Estimated by a model fitted to DFT

crystal & symmetry & system & functional & migration barrier [eV] \\
\hline
C & Fd-3m & Ti migration by the interstitial mechanism, diamond-cubic, charge +2 & ML-predicted r2SCAN & 1.89 \\
AlAs & F-43m & Ge migration by the interstitial mechanism, zinc-blende, charge +4 & ML-estimated HSE06 & 2.09 \\
La$_{2}$O$_{3}$ (lanthanum sesquioxide) & P$\bar{3}$m1 & O-vacancy-assisted migration of O-site Cl, hexagonal, 3+ charge state & ML-HSE06 & 1.2 \\
Al$_{2}$O$_{3}$ (aluminum(III) oxide) & R$\bar{3}$c & interstitial N (N$_\text{i}$) diffusion, corundum, 1- charge state & estimated r2SCAN & 1.76 \\
ZrO$_{2}$ (zirconium(IV) oxide) & P2$_{1}$/c & interstitial Mn (Mn$_\text{i}$) diffusion, monoclinic, 1+ charge state & surrogate r2SCAN & 2.88 \\
SiC & P63mc & Lu migration by the vacancy mechanism, 4H, on Si's site, paired with a vacancy of Si, charge -1 & estimated r2SCAN & 4.13 \\
NiSi$_{2}$ (nickel disilicide) & Fm$\bar{3}$m & Si-vacancy-assisted migration of Si-site Ag, fluorite-type & estimated r2SCAN & 1.78 \\
Si (elemental silicon) & Fd$\bar{3}$m & interstitial Br (Br$_\text{i}$) diffusion, diamond-cubic, 3+ charge state & ML-predicted r2SCAN & 1.89 \\